A fitted model's guesses for materials that may not exist:

* amorphous Al63Si19Hf13Ti5 oxynitride with 17% N: ML-r2SCAN+rVV10 (remark: a learned potential made the glass) Young's modulus 152 GPa
* (001)-oriented InSe surface (I4/mmm): ML-r2SCAN+D4 work function 4.6 eV
* PtGeAs (C2), As vacancy: ML-r2SCAN with HSE06 band edges (remark: further charges may be stable) transition level above valence band (+1/0) 0.3 eV
* amorphous As<sub>51</sub>Ge<sub>33</sub>Se<sub>16</sub>: ML-r2SCAN+rVV10 (remark: a learned potential made the glass) formation energy 0.0 eV/atom
* NiAs contact on H-terminated diamond(001): ML-DFT-r2SCAN interface energy 1.1 J/m²
* ScCu<sub>2</sub>Ga contact on CdS(0001): ML-r2SCAN with HSE06 band edges (remark: this method failed a lab check) electron barrier -0.3 eV
* CdBa<sub>4</sub>O<sub>5</sub> (R-3m): ML-r2SCAN+rVV10 shear modulus 32 GPa
* (011)-oriented NbFeO<sub>4</sub> surface (P2/c), from the bulk band edges: ML-DFT-HSE06 ionization potential 7.4 eV
* CoSi(100)/BaMg<sub>2</sub>P<sub>2</sub>(10-11) stack, lattice match 3: ML-r2SCAN+rVV10 (remark: this method failed a lab check) work of separation 1.3 J/m²
* CuLaO<sub>2</sub> (R-3m), point defect H<sub>i</sub>: ML-r2SCAN with HSE06 band edges (remark: further charges may be stable) transition level above valence band (+1/0) 2.0 eV
* HgMgTeSe (I212121), temperature: 300: ML-r2SCAN+rVV10 mean lattice thermal conductivity with one isotope of each element at 300 K by the Boltzmann equation in r2SCAN 0.7 W/(m K)
* Ag<sub>2</sub>Rb (P2/c), point defect V<sub>Rb</sub> (q = 0), Rb-rich: ML-DFT-r2SCAN formation energy 1.1 eV
* PtRhMg<sub>5</sub> (P4/mmm): ML-DFT-r2SCAN estimated band gap 0.0 eV
* BON (Pmmn): ML-DFT-r2SCAN estimated band gap 4.1 eV
* PtPd<sub>3</sub>K<sub>2</sub>Se<sub>6</sub> (R-3m), point defect K<sub>Pt</sub>: ML-r2SCAN+rVV10 with HSE06 band edges (remark: further charges may be stable) transition level above valence band (0/-1) 0.5 eV
* SnNi<sub>3</sub>Te<sub>2</sub>Se<sub>2</sub> (C2): ML-DFT-r2SCAN bulk modulus 61 GPa